| formula | space group | theory | interband ε2 (1 eV) |
|---|---|---|---|
| Sm6SeS3 | R3 | ML-r2SCAN | 29.2 |
| NdPrSi2F2 | P4/m | ML-r2SCAN | 10.2 |
| Ba3Rh2Pd | Cmmm | ML-r2SCAN | 22.7 |
| TiSiGa | F-43m | ML-r2SCAN | 20.8 |
| GaAl2Rh8 | C2/m | ML-r2SCAN | 66 |
| MgBeSi3 | Cmmm | ML-r2SCAN | 12.8 |
| PdCu12 | I4/mmm | ML-r2SCAN | 15.8 |
| RhAl2Ge | Fm-3m | ML-r2SCAN | 28.1 |
| RbMo6Cl8 | R-3 | ML-r2SCAN | 1.09 |
| Ga2Ni | Fm-3m | ML-r2SCAN | 13.6 |
| Li2Al5 | R-3m | ML-r2SCAN | 44.2 |
| Zr6ScZn3Cr3Ag7 | Cm | ML-r2SCAN | 38.1 |
| ZrMn3P4 | Cmmm | ML-r2SCAN | 28.0 |
| TiP2 | Pnma | ML-r2SCAN | 22.7 |
| GaSrP | P-6m2 | ML-r²SCAN+rVV10 | 9.1 |
| AlPdZr2 | P4/mmm | ML-r2SCAN | 39.2 |